Estimates, from a fitted model

# ML-estimated volume per atom [Å³]; ML-estimated melting point [K]
InO3Yb 13.3 2345
Nd2O10Rb2Tb2Te 15.5 1967
Ca2MgRe2O6F2 12.2 1632
CsSe2Sm 33 1696
CuNaO8Rb5Si2 17.5 1176
GdNdS3 23 1876
Ca4HMo2N7 14.6 1620
NbPt2Si2 14.7 1713
Cl5Ga7KO5S (#2) 21 958
Ag5B2O13P3 12.1 1048
InP0.5Sb0.5 29 962
CaInNiO6Ta 11.7 2094
AuCaSi 21 1486
C3H10As0.6Sb0.4I 12.8 409
P4Rh 16.0 1492
BiF4H (#88) 12.5 672